Estimates for ideal, clean interfaces

Task: estimate the ML-predicted r2SCAN+rVV10 result for the hexagonal Ta$_{2}$AlC(0001)/orthorhombic palladium diselenide (001) interface (remark: this method failed a lab check: work of separation).
Answer: work of separation (WoS) 3.11 J/m²

Q: What does ML-predicted r2SCAN+rVV10 give for the monoclinic niobium diarsenide (001)/antifluorite potassium telluride (110) interface (remark: this method failed a lab check: work of separation)?
A: The work of separation (WoS) is 0.77 J/m².

Task: estimate the ML-predicted r2SCAN+rVV10 result for the cubic niobium monoxide (100)/cubic silver oxide (100) interface (remark: this method failed a lab check: work of separation).
Answer: work of separation (WoS) 4.37 J/m²

Q: What does ML-predicted r2SCAN+rVV10 give for the hexagonal Zr$_{5}$Al$_{3}$C(10$\bar{1}$0)/rhombohedral RbNdSe$_{2}$(10$\bar{1}$1) interface (remark: this method failed a lab check: work of separation)?
A: The work of separation (WoS) is 1.1 J/m².

Task: estimate the ML-predicted r2SCAN+rVV10 result for P3121 GeO2(10-10) on Fm-3m YN(100).
Answer: work of separation (WoS) 2 J/m²

Q: What does ML-predicted r2SCAN+rVV10 give for the cubic barium oxide (100)/cubic potassium zinc fluoride (110) interface?
A: The work of separation (WoS) is 0.44 J/m².

Task: estimate the ML-predicted r2SCAN+rVV10 result for titanium(0001)/tungsten dioxide (111) (remark: this method has passed no lab check, and failed one on pairs that react).
Answer: interfacial cleavage energy 4.1 J/m²

Task: estimate the ML-predicted r2SCAN+rVV10 result for I4/mcm W5Si3(100) on Fm-3m ThGe(100).
Answer: work of separation (WoS) 2.29 J/m²

Task: estimate the ML-predicted r2SCAN+rVV10 result for the hexagonal Pt$_{2}$Si$_{3}$(10$\bar{1}$0)/tetragonal lanthanum oxyfluoride (001) interface (remark: this method failed a lab check: work of separation).
Answer: work of separation (WoS) 1.04 J/m²

Q: What does ML-predicted r2SCAN+rVV10 give for the B2 NdZn(110)/cubic indium phosphide (110) interface (remark: this method failed a lab check: work of separation)?
A: The work of separation (WoS) is 1.76 J/m².

Task: estimate the ML-predicted r2SCAN+rVV10 result for Pd(001) on La2SiO5(100) (X1 oxyorthosilicate structure) (remark: this method failed a lab check: a work of adhesion's change between two substrates).
Answer: interfacial cleavage energy 1.13 J/m²

Q: What does ML-predicted r2SCAN+rVV10 give for Pmmn Cu3Al(100) on R-3m LiPb(01-12)?
A: The work of separation (WoS) is 1.56 J/m².

Q: What does ML-predicted r2SCAN+rVV10 give for the cubic LaPd$_{3}$(111)/orthorhombic SrCaSi(100) interface (remark: this method failed a lab check: work of separation)?
A: The work of separation (WoS) is 1.41 J/m².

Q: What does ML-predicted r2SCAN+rVV10 give for the WC-type zirconium monotelluride (10$\bar{1}$0)/trigonal MgO$_{2}$H$_{2}$(0001) interface (remark: this method failed a lab check: work of separation)?
A: The work of separation (WoS) is 0.29 J/m².

Q: What does ML-predicted r2SCAN+rVV10 give for the tetragonal Hf$_{3}$Ge$_{2}$(110)/3C-Ag(110) interface?
A: The work of separation (WoS) is 2.71 J/m².

Task: estimate the ML-predicted r2SCAN+rVV10 result for the MAX-phase Zr$_{2}$InN(0001)/cubic Ni$_{3}$Ge(110) interface.
Answer: work of separation (WoS) 4.81 J/m²

Q: What does ML-predicted r2SCAN+rVV10 give for Aea2 Si2CN4(100) on Fm-3m Mg2Sn(110)?
A: The work of separation (WoS) is 1.26 J/m².

Task: estimate the ML-predicted r2SCAN+rVV10 result for the tetragonal Ba$_{2}$Nb$_{5}$O$_{9}$(001)/orthorhombic ScAlN$_{2}$(110) [wurtzite (10-10)] interface (remark: this method failed a lab check: work of separation).
Answer: work of separation (WoS) 1.65 J/m²

Q: What does ML-predicted r2SCAN+rVV10 give for the pyrochlore bismuth ruthenate (110)/rhombohedral RbHoO$_{2}$(10$\bar{1}$4) interface (remark: this method failed a lab check: work of separation)?
A: The work of separation (WoS) is 1.4 J/m².

Q: What does ML-predicted r2SCAN+rVV10 give for nickel(111)/dimolybdenum boride (101) (remark: this method has passed no lab check, and failed one on pairs that react)?
A: The interfacial cleavage energy is 4.55 J/m².

Q: What does ML-predicted r2SCAN+rVV10 give for the full-Heusler Co$_{2}$FeSi(111)/orthorhombic Zr$_{3}$AlN(001) interface?
A: The work of separation (WoS) is 4.26 J/m².

Task: estimate the ML-predicted r2SCAN+rVV10 result for potassium(110)/magnesium oxide (001) (remark: this method failed a lab check: a work of adhesion's change between two substrates).
Answer: interfacial cleavage energy 0.23 J/m²

Task: estimate the ML-predicted r2SCAN+rVV10 result for the hexagonal Sc$_{5}$Si$_{3}$(10$\bar{1}$0)/orthorhombic yttrium monosilicide (001) interface.
Answer: work of separation (WoS) 2.13 J/m²

Task: estimate the ML-predicted r2SCAN+rVV10 result for P4/mmm MnIr(110) on Fm-3m Li2S(111) (remark: this method failed a lab check: work of separation).
Answer: work of separation (WoS) 1.18 J/m²

Q: What does ML-predicted r2SCAN+rVV10 give for the orthorhombic Ag$_{2}$BaSnS$_{4}$(010)/indium monoselenide (0001) (P6$_{3}$/mmc) interface?
A: The work of separation (WoS) is 0.23 J/m².

Task: estimate the ML-predicted r2SCAN+rVV10 result for the titanium disilicide (111) (Fddd)/fluorite-type PtIn$_{2}$(111) interface.
Answer: work of separation (WoS) 1.68 J/m²

Task: estimate the ML-predicted r2SCAN+rVV10 result for the MgCu2-type YPt$_{2}$(110)/tetragonal molybdenum disilicide (001) interface.
Answer: work of separation (WoS) 3.66 J/m²

Q: What does ML-predicted r2SCAN+rVV10 give for Fm-3m Al(100) on Fddd TiSi2(010)?
A: The work of separation (WoS) is 2.45 J/m².

Q: What does ML-predicted r2SCAN+rVV10 give for the cubic sodium chloride (100)/chalcopyrite-type CuPN$_{2}$(110) interface?
A: The work of separation (WoS) is 0.4 J/m².

Q: What does ML-predicted r2SCAN+rVV10 give for the body-centered cubic molybdenum(110)/cubic ZrRu(110) interface?
A: The work of separation (WoS) is 5.33 J/m².

Q: What does ML-predicted r2SCAN+rVV10 give for the orthorhombic YGe$_{3}$(010)/body-centered cubic sodium(100) interface?
A: The work of separation (WoS) is 1.24 J/m².

Q: What does ML-predicted r2SCAN+rVV10 give for the cubic lanthanum(100)/monoclinic alumina(100) interface (remark: this method failed a lab check: work of separation)?
A: The work of separation (WoS) is 0.67 J/m².